# Properties predicted by machine learning (not simulated directly)

We ran ML-r²SCAN+rVV10 on a (0001)-oriented In₄S₅ surface [P-3m1] and found that its surface energy per unit area is 0.2 J/m².